Task: estimate the ML-RPBE result for the (121) facet of Ni4Pt in I4/m, tetragonal.
Answer: adsorption energy of O by RPBE 0.34 eV

Q: What does ML-r²SCAN give for VPt on Si(001), with segregated Al?
A: The interface energy is 0.27 J/m².